| Formula | Space group | Functional | C33 [GPa] |
|---|---|---|---|
| Sc₃AsS₂ | Immm, #71 | ML-r2SCAN | 185 |
| ordered BaLiCd₀.₆Hg₀.₄InSe₄ | C2/c, #15 | ML-r2SCAN | 61 |
| AlCu4Mo5 | P4/mmm | ML-r2SCAN | 280 |
| BiTi₆ScCN₂ | P4/nmm, #129 | ML-r2SCAN | 227 |
| Al₃PdLa₂ | P6₃/mmc, #194 | ML-r2SCAN | 147 |
| CoPrF₅ | C2/c, #15 | ML-r2SCAN+U | 132 |
| Ru₃IrFeTi₃ | P-62m, #189 | ML-r2SCAN | 377 |
| Al₃Pt₂NiZrHf₂ | Amm2, #38 | ML-r2SCAN | 260 |
| Au₂Ca₃ | R-3, #148 | ML-r2SCAN | 60 |
| SrLa14C | P4/mmm | ML-r2SCAN | 39 |
| Pt₄Co₄Mn₂Ta | P4/nmm, #129 | ML-r2SCAN | 278 |
| Ti6VRu5 | Cmmm | ML-r2SCAN | 355 |
| Ta₂Te₄O₁₃ | P-1, #2 | ML-r2SCAN | 98 |
| RhMgCa₂O₆ | C2/m, #12 | ML-r2SCAN+U | 236 |
| Mn3SnAs4 | Pm | ML-r2SCAN | 97 |
| Ni₅TaAs | P4/mmm, #123 | ML-r2SCAN | 251 |
| Sn₃Pt₄Tb₆ | I4/mcm, #140 | ML-r2SCAN | 131 |
| Mo₂BBi | P6₃/mmc, #194 | ML-r2SCAN | 196 |
| Zn8Si9Ir4Rh27 | R3m | ML-r2SCAN | 362 |
| BiSr₂K₃O₆ | Fddd, #70 | ML-r2SCAN | 114 |
| Cr₂Sc₂Gd₂GeTeO₁₆ | Cmmm, #65 | ML-r2SCAN | 363 |
| AlZn₄Cu₄ | I4/mmm, #139 | ML-r2SCAN | 154 |
| InK₉B₃AsP₆ | P2₁/c, #14 | ML-r2SCAN | 36 |
| AuCo₄MgLa₂ | R-3m, #166 | ML-r2SCAN+rVV10 | 112 |